Read every value below as a machine-learned estimate of what the stated method would give, not as a calculation or measurement. Some random noise has been added.

For a system consisting of Co(0001)/SrO-ended cubic perovskite-type SrTiO3(001) with 1/3 ML of B between film and substrate (remark: this method failed a lab check: a work of adhesion's change between two substrates), the ML-r2SCAN+rVV10 film-substrate work of separation (including relaxation, with the impurity remaining on the surface where it is more stable) is 2.68 J/m2.
With the ML-r2SCAN functional, the dopant segregation energy (best interface site relative to the semiconductor interior, negative if the interface is preferred) for C at an interstitial site at the Sc/Ge(001) interface (remark: an idealized interface) works out to -3.21 eV.
Turning to Ag(001) on rutile-type IrO2(101) with H at 0.83 monolayer coverage where the two meet (remark: not checked against measurements), the ML-r2SCAN work of separation after relaxation amounts to about 0.87 J/m2.
For the Fe_i defect at the Si(001) face beneath a layer of Sn (white tin) (remark: an idealized interface), the ML-r2SCAN interfacial segregation energy is -1.4 eV.
Estimated segregation energy (minimum dopant energy over interface sites minus its energy within the semiconductor) for a single B atom replacing Si at the buried interface of SrSi (relaxed from COD 1538529)-covered Si(110) (remark: an idealized interface) (ML-r2SCAN): -0.5 eV.
For the NbB/Si(001) heterointerface hosting interstitial Cu (remark: an idealized interface), the interface segregation energy (lowest-energy interface site minus semiconductor bulk site) expected from ML-r2SCAN is -1.9 eV.
This section concerns substitutional C on the Si site sitting between the Pd (fcc) film and the Si(001) surface (remark: an idealized interface), whose interface segregation energy (lowest-energy interface site minus semiconductor bulk site) in ML-r2SCAN is about -0.8 eV.
According to ML-r2SCAN, the interface segregation energy (referenced to the dopant inside the semiconductor, negative if the best interface site attracts it) for Bi at a site normally held by Si at the junction of HfNi2Si2 and Si(111) (remark: an idealized interface) equals about -1.68 eV.
If you need the binding energy (separated minus paired, all defects neutral) for Bi substituting for O paired with Bi at a site normally held by O at nearest-neighbour distance in Y2O3 (Ia-3), ML-HSE06 gives about 1.29 eV.
For Nb at an interstitial site in the interfacial region of Pd3B/Si(001) (remark: an idealized interface), the bulk-to-interface segregation energy expected from ML-r2SCAN is -2.5 eV.
Method: ML-r2SCAN; property: best-site segregation energy; structure: a single vanadium interstitial in the interfacial region of Ni2Si/Ge(110) (remark: an idealized interface); value: -2.4 eV.
Next is interstitial Cl at the interface that Si(111) forms with Lu3Si5 (AlB2 type with ordered vacancies) (remark: an idealized interface), where ML-r2SCAN puts the interfacial dopant segregation energy at -2.60 eV.
We consider Pt(111)/TiSi-ended Mn5Si3-type Ti5Si3(0001) with Cl at 6.3 atoms per nm² between film and substrate (remark: not checked against measurements), for which the ML-r2SCAN work of adhesion (energy per area to part the interface into relaxed surfaces, leaving the impurity where the energy is lower) is about 0.4 J/m².
With exchange and correlation described by ML-HSE06, the interstitial detachment energy (cost of moving the added interstitial far from the cluster, all species neutral) for interstitial N added to a vacancy whose nearest neighbours include three Bi in Si (Fd-3m) is about 1.63 eV.
The value we adopt for the ML-HSE06 pair binding energy (energy of the isolated neutral defects minus that of the neutral pair) of germanium with an interstitial W atom sitting right next to a single C atom replacing Ge is 1.37 eV.
With the ML-r2SCAN functional, the relaxed work of separation (impurity left on the energetically preferred surface) for CuAu(101) in contact with Si-ended X1 oxyorthosilicate-type La2SiO5(010) across an interface containing Cl at a dose of 4.8e14 cm^-2 (remark: not checked against measurements) works out to about 0.1 J/m².
In this work, the dopant segregation energy (best interface site relative to the semiconductor interior, negative if the interface is preferred) for substitutional Mg on the Ge site at an interface site in the Ta5Si3/Ge(001) stack (remark: an idealized interface) at the ML-r2SCAN level is about -2.2 eV.
